Approximate values from a learned model.

When TlSc$_3$S$_5$ (C2/m) is calculated with ML-r2SCAN+rVV10 (remark: without LO-TO splitting), the highest phonon wavenumber at q = 0 (without LO–TO splitting) is 383 cm^-1.
We ran ML-r2SCAN meta-GGA on AlIn2Ga9N12 (Pm) (remark: without LO-TO splitting) and found that its highest phonon wavenumber at q = 0 (without LO–TO splitting) is 705 cm^-1.